Surrogate-model predictions

* α-Al2O3 (space group R-3c), Zr on Al's site next to interstitial Ni: ML-predicted DFT-HSE06 (remark: shallow levels aren't counted) (0/-) level relative to the valence band maximum 6.95 eV
* β-silicon carbide, P–N complex (P_Si–N_i): estimated DFT-HSE06 (remark: shallow levels aren't counted) (2+/+) level relative to the valence band maximum 0.3 eV
* monoclinic ZrO2 (space group P21/c), Ta on Zr's site next to interstitial Cr: ML-estimated DFT-HSE06 (remark: shallow levels aren't counted) (2+/+) level relative to the valence band maximum 3.62 eV
* monoclinic hafnium dioxide (space group P2_1/c), As–Li complex (As_Hf–Li_i): ML-estimated DFT-HSE06 (remark: shallow levels aren't counted) (0/2-) level relative to the valence band maximum 4.41 eV
* anatase (titania), In–H complex (In_Ti–H_i): ML-predicted DFT-HSE06 (remark: shallow levels aren't counted) (+/0) level relative to the valence band maximum 0.71 eV
* wurtzite gallium(III) nitride, Ti–Ti complex (Ti_Ga–Ti_Ga): surrogate DFT-HSE06 (remark: shallow levels aren't counted) (2+/+) level relative to the valence band maximum 2.23 eV
* B1 magnesia, As–Ti complex (As_O–Ti_Mg): ML-DFT-HSE06 (remark: shallow levels aren't counted) (3+/2+) level relative to the valence band maximum 1.1 eV